Estimates for ideal, clean interfaces

[estimated r2SCAN+rVV10] NbSe2(0001)/LaZn5(0001) interface: ideal work of separation = 1.43 J/m^2